ML-r2SCAN+rVV10 gives MnBi(101̄0) covered by ScSe(100) (remark: this method failed a lab check) a work of separation of 0.78 J m-2.
ML-r2SCAN predicts that monoclinic Al₃Fe₁₂Ni₃Pd₅ (Pm) has a plasma energy ħω_p of 4.50 eV.
ML-HSE06 + SOC gives the In₀.₁₈₇₅Al₀.₀₆₂₅Ga₀.₇₅As/Zn₀.₉₃₇₅Mg₀.₀₆₂₅S₀.₃₁₂₅Se₀.₆₈₇₅ heterojunction grown on In₀.₄₃₇₅Al₀.₅₆₂₅As(001) (remark: this method failed a lab check) a barrier height for electrons going from In₀.₁₈₇₅Al₀.₀₆₂₅Ga₀.₇₅As to Zn₀.₉₃₇₅Mg₀.₀₆₂₅S₀.₃₁₂₅Se₀.₆₈₇₅ of 0.41 eV.
ML-r2SCAN gives YIr6Ga4 (P-6m2) a plasma energy ħω_p of 3.33 eV.
ML-HSE06 predicts that tetragonal MgSc₆Hf(AsO₄)₈ (I4̄2m) has an optical dielectric constant of 3.57.
ML-r2SCAN+rVV10 gives Ir(001) in contact with MoSi₂(110) (molybdenum disilicide structure) (remark: this method failed a lab check) a work of separation of 5.47 J m-2.
ML-HSE06 gives orthorhombic Si₂MnO₄ (Cmmm) an optical dielectric constant of 3.16.
ML-r2SCAN predicts that Al₀.₈₃W₀.₁₅Co₀.₀₂ amorphous alloy (remark: a learned potential made the glass) has an E_form of 0.07 eV/atom.
ML-HSE06 gives rhombohedral HfFeNiPd (R3̄m) an estimated band gap of 0.00 eV.
ML-r2SCAN gives the Si(001)/Ni₂In₃ interface, with segregated S an interfacial energy γ of 0.63 J m-2.
ML-r2SCAN gives hexagonal NiPdP (P6̄2m) a rigidity modulus of 34.8 GPa.
ML-r2SCAN with HSE06 band edges gives a vacant selenium site (Va(Se)) in orthorhombic HfSn₇Se₉S₂ (Pnma) (optimal growth conditions for forming the defect) (remark: further charges may be stable) an energy of defect formation with the Fermi level at the gap centre of 1.19 eV.
ML-r2SCAN+rVV10 gives monoclinic Mn₂Te₅ (C2/m) a formation energy from the elements of -0.29 eV/atom.
ML-r2SCAN predicts that monoclinic Sr₂Ni₂BP₂ (C2/m) has a plasma energy ħω_p of 3.19 eV.
ML-HSE06 gives cubic K₂UBr₆ (Fm3̄m) an optical dielectric constant of 3.02.
ML-r2SCAN predicts that tetragonal VNiGa₂ (P4/mmm) has an electrical resistivity at 300 K of 17.5 uOhm cm.